Predictions of a model fitted to DFT for real and hypothetical materials:

[ML-HSE06] NaMg2Ga2AsTe4 (C2): predicted direct band gap = 2.04 eV
[ML-HSE06] Mg5Ru(PO4)6 (P1): predicted direct band gap = 1.84 eV
[ML-HSE06] Fr2Pu2O7 (C2/m): predicted direct band gap = 2.29 eV
[ML-HSE06] Li2UBr6 (P-31c): predicted direct band gap = 3.06 eV